# Surrogate-model predictions for known or invented materials

With ML-r²SCAN+rVV10, we obtain for YI3 (R-3) a predicted V(∂E_g^dir/∂V) of 2.69 eV.

Calculations on orthorhombic CsAg2PSe3S (Ama2, no. 40) with ML-r²SCAN+rVV10 yield a predicted V(∂E_g^dir/∂V) of 0.99 eV.

Calculations on LaBI2O2 (P4/nmm) with ML-r2SCAN yield a predicted V(∂E_g^dir/∂V) of 0.28 eV.

With ML-r²SCAN+rVV10, we obtain for monoclinic C14H13N3O3S (Pm, no. 6) a predicted V(∂E_g^dir/∂V) of 1.01 eV.

Calculations on monoclinic SnZnP4O12 (C2/c, no. 15) with ML-r2SCAN yield a predicted V(∂E_g^dir/∂V) of 0.35 eV.

Calculations on Rb3Nb2Br9 (P63/mmc) with ML-r²SCAN+rVV10 yield a predicted V(∂E_g^dir/∂V) of 0.51 eV.

Calculations on Sc7Ti7Be4Ag7S33 (Cm) with ML-r2SCAN yield a predicted V(∂E_g^dir/∂V) of 1.46 eV.

Calculations on triclinic Zr8Si7SnB2O35 (P1, no. 1) with ML-r2SCAN yield a predicted V(∂E_g^dir/∂V) of -5.11 eV.